Rough figures, taken from calculations and perturbed at random

At the approximate HSE06 level, the Ca-on-Al substitution and a single Ca atom replacing Al side by side in wurtzite AlN shows a thermodynamic 0/-1 level above the valence band of 1.24 eV.

At the approximate HSE06 level, C on O's site next to Ta on Hf's site in monoclinic HfO2 shows a E(+4/+3) − E_VBM of 3.15 eV.

At the approximate HSE06 level, Ga at a Si site next to a P_C substitution in 4H-SiC shows a binding energy, neutral complex from neutral partners of 3.43 eV.

At the approximate HSE06 level, Nb occupying one Zr site immediately neighbouring a single O interstitial in baddeleyite (ZrO2) (remark: Nb_Zr–O_i(+1) is lower with its parts further apart) shows an energy gain upon Nb_Zr(+1) + O_i(0) → Nb_Zr–O_i(+1) of 0.21 eV.

According to approximate HSE06, C on Al's site next to interstitial H in α-Al2O3 (R-3c) (remark: C_Al–H_i(-2) has rearranged away from the named sites; the host may rearrange around C_Al–H_i(-3)) has a position of the -2/-3 level above the VBM of 6.67 eV.

At the approximate r2SCAN level, Be interstitial with charge +2 in In0.5Ga0.5As, with In and Ga in alternate (001) planes (the real alloy is mostly random) shows an energy barrier for diffusion (excluding formation) (within the (0 0 1) plane) of 0.66 eV.

At the approximate HSE06 level, a single C atom replacing O in the first coordination shell of one La atom in place of a host Hf atom in HfZrO4 (Pc) (an ordered alloy) shows a transition level below conduction band (-1/-3) of 1.29 eV.